Machine-learning estimates, not calculations

ML-estimated r2SCAN+rVV10 predicts that a rock-salt ErAs(100)/cubic Ir₃Ge₇(100) stack has a work of interfacial separation of 1.46 J m⁻².

ML-estimated r2SCAN+rVV10 predicts that a tetragonal Ti₃Ge(110)/SiO₂(001) (I-42d) stack (remark: this method failed a lab check: work of separation) has a work of interfacial separation of 2.72 J m⁻².

ML-estimated r2SCAN+rVV10 gives R-3m Ca2PI(0001) on Fm-3m SrS(100) a work of interfacial separation of 0.19 J m⁻².

ML-estimated r2SCAN+rVV10 gives Fm-3m LaS(100) on I-4 ZnIn2Se4(100) (remark: this method failed a lab check: work of separation) a work of interfacial separation of 1.15 J m⁻².

ML-estimated r2SCAN+rVV10 gives a hcp Os(0001)/hexagonal Ti₅Si₃(10-10) stack a work of interfacial separation of 5.61 J m⁻².

ML-estimated r2SCAN+rVV10 predicts that Pnnm NiSb2(101) on Pm-3m HfIr3(100) has a work of interfacial separation of 3.28 J m⁻².

ML-estimated r2SCAN+rVV10 gives Pm-3m ScF3(100) on P63/mmc MoSe2(0001) a work of interfacial separation of 0.23 J m⁻².

ML-estimated r2SCAN+rVV10 gives a C15 ScNi₂(111)/trigonal MgO₂H₂(0001) stack (remark: this method failed a lab check: work of separation) a work of interfacial separation of 1.35 J m⁻².

ML-estimated r2SCAN+rVV10 predicts that a hexagonal MnAs(10-10)/trigonal MgI₂(0001) stack (remark: this method failed a lab check: work of separation) has a work of interfacial separation of 0.19 J m⁻².

ML-estimated r2SCAN+rVV10 predicts that a rhombohedral CaMgC₂O₆(21-34)/tetragonal CsN₃(110) stack has a work of interfacial separation of 0.19 J m⁻².

ML-estimated r2SCAN+rVV10 predicts that Cu(001) bonded to MgF₂(101) (remark: this method failed a lab check: a work of adhesion's change between two substrates) has a work of separation (WoS) of 0.49 J m⁻².

ML-estimated r2SCAN+rVV10 gives a cubic HfC(100)/α-Ga(001) stack a work of interfacial separation of 1.81 J m⁻².

ML-estimated r2SCAN+rVV10 gives Pm-3n Nb3Sn(110) on Immm V3B4(001) a work of interfacial separation of 5.11 J m⁻².

ML-estimated r2SCAN+rVV10 predicts that a rock-salt GdSb(100)/cubic KCl(100) stack (remark: this method failed a lab check: work of separation) has a work of interfacial separation of 0.71 J m⁻².

ML-estimated r2SCAN+rVV10 gives Pa-3 PdAs2(110) on P63/mcm Ti5Si3(10-10) a work of interfacial separation of 3.23 J m⁻².

ML-estimated r2SCAN+rVV10 predicts that Pm-3m YPt3(100) on I41/amd BaCu2O2(001) (remark: this method failed a lab check: work of separation) has a work of interfacial separation of 2.35 J m⁻².

ML-estimated r2SCAN+rVV10 gives a C15 LuIr₂(110)/orthorhombic Si₂N₂O(110) stack (remark: this method failed a lab check: work of separation) a work of interfacial separation of 2.39 J m⁻².

ML-estimated r2SCAN+rVV10 gives a CsCl-type PrHg(111)/orthorhombic Ru₅Si₃(100) stack a work of interfacial separation of 3.5 J m⁻².

ML-estimated r2SCAN+rVV10 gives a cubic YSe(100)/rhombohedral Ba₃Nb₂O₈(01-12) stack (remark: this method failed a lab check: work of separation) a work of interfacial separation of 0.93 J m⁻².

ML-estimated r2SCAN+rVV10 gives an orthorhombic LaRh(010)/tetragonal Mo₃B₂(110) stack a work of interfacial separation of 3.11 J m⁻².

ML-estimated r2SCAN+rVV10 predicts that an orthorhombic Sr₂Ge(100)/orthorhombic GdAlO₃(110) stack has a work of interfacial separation of 1.4 J m⁻².

ML-estimated r2SCAN+rVV10 predicts that a fcc Rh(111)/tetragonal BaMoO₄(101) stack (remark: this method failed a lab check: work of separation) has a work of interfacial separation of 0.85 J m⁻².

ML-estimated r2SCAN+rVV10 predicts that Pnma SrCaSi(001) on P63/mmc BaNiO3(10-10) has a work of interfacial separation of 1.54 J m⁻².

ML-estimated r2SCAN+rVV10 gives Fd-3m Bi2Ir2O7(100) on Cmc21 K2Se3(010) (remark: this method failed a lab check: work of separation) a work of interfacial separation of 1.18 J m⁻².